If I recall correctly, Sc2MoO6 has an ML-estimated bulk modulus of 186 GPa.

If I recall correctly, boron selenide has an ML-estimated bulk modulus of 17.2 GPa.

If I recall correctly, SrEu2 has an ML-estimated bulk modulus of 13.4 GPa.

If I recall correctly, Mn3B has an ML-estimated bulk modulus of 176 GPa.